Within ML-r²SCAN, NbO on AlN(0001) is found to have an interfacial energy of -1.02 J/m^2. Within ML-r²SCAN, V₂C on H-terminated diamond(111) is found to have an interfacial energy of 2.20 J/m^2. V₃Rh on BAs(001) was studied in ML-r²SCAN, where its interfacial energy equals 1.21 J/m^2. Hf₃Si₂ on AlN(0001̄) was studied in ML-r²SCAN, where its interfacial energy equals 2.23 J/m^2. Er₃Si₅ on BP(110) was studied in ML-r²SCAN, where its interfacial energy equals 0.76 J/m^2. Within ML-r²SCAN, HfC on 4H-SiC(0001̄) is found to have an interfacial energy of 1.69 J/m^2. Within ML-r²SCAN, NbRh₃ on 3C-SiC(001) is found to have an interfacial energy of 1.55 J/m^2. Nb₃Sb on AlGaN₂(0001) was studied in ML-r²SCAN, where its interfacial energy equals 0.88 J/m^2. WB₂ on 3C-SiC(001) was studied in ML-r²SCAN, where its interfacial energy equals 2.07 J/m^2. Within ML-r²SCAN, WN on ZnS(001) is found to have an interfacial energy of -0.61 J/m^2. Within ML-r²SCAN, PtIn₂ on Si(110), with Sn segregation is found to have an interfacial energy of 0.85 J/m^2. ErAs on GaN(101̄0) was studied in ML-r²SCAN, where its interfacial energy equals 1.43 J/m^2. Within ML-r²SCAN, ZrB₂ on InAlAs₂(001) is found to have an interfacial energy of 1.62 J/m^2. Within ML-r²SCAN, InP₃ on 3C-SiC(110) is found to have an interfacial energy of 1.99 J/m^2. Within ML-r²SCAN, Y₂C on 6H-SiC(0001̄) is found to have an interfacial energy of 0.99 J/m^2. Sc₃Si₅ on GaAs(110) was studied in ML-r²SCAN, where its interfacial energy equals 0.17 J/m^2. Sm on GaAs(001) was studied in ML-r²SCAN, where its interfacial energy equals -3.64 J/m^2. Within ML-r²SCAN, TaB2 on CdZnTe2(001) is found to have an interfacial energy of 1.27 J/m^2. Within ML-r²SCAN, ScRh on InAs(110) is found to have an interfacial energy of 0.32 J/m^2. VN on CdS(0001) was studied in ML-r²SCAN, where its interfacial energy equals 0.33 J/m^2. Y2C on Si(110) was studied in ML-r²SCAN, where its interfacial energy equals -0.30 J/m^2. Within ML-r²SCAN, TaSi₂ on Ga₂AsP(110) is found to have an interfacial energy of 1.52 J/m^2. CaAg on Si(110), with P segregation was studied in ML-r²SCAN, where its interfacial energy equals -0.13 J/m^2. Within ML-r²SCAN, ZrZn₂ on Si(110) is found to have an interfacial energy of 0.28 J/m^2. TiAl₃ on BeTe(001) was studied in ML-r²SCAN, where its interfacial energy equals 1.05 J/m^2. Within ML-r²SCAN, ScAg₄ on SiGe(110) is found to have an interfacial energy of 0.44 J/m^2. Within ML-r²SCAN, ZrCu₅ on AlSb(110) is found to have an interfacial energy of 0.61 J/m^2. Within ML-r²SCAN, MgRh on InGaAs₂(110) is found to have an interfacial energy of 0.10 J/m^2. Within ML-r²SCAN, YCu₂ on SiGe(001) is found to have an interfacial energy of -0.60 J/m^2. Within ML-r²SCAN, RhSi on c-BN(001) is found to have an interfacial energy of 4.24 J/m^2. Within ML-r²SCAN, FeB₄ on Si(001), with Er segregation is found to have an interfacial energy of 0.87 J/m^2. Within ML-r²SCAN, Hf₃Ge₂ on GaN(0001̄) is found to have an interfacial energy of 0.35 J/m^2.